# Values estimated by a neural network for known or invented materials (not first-principles results)

We ran ML-r2SCAN+rVV10 with HSE06 band edges on monolayer GeS on Pt3Sn(111) (remark: this method failed a lab check) and found that its n-SBH is 1.18 eV.
We ran ML-r2SCAN+rVV10 with HSE06 band edges on monolayer Bi2Se3 on Zr(10-10) (remark: this method failed a lab check) and found that its n-SBH is -0.45 eV.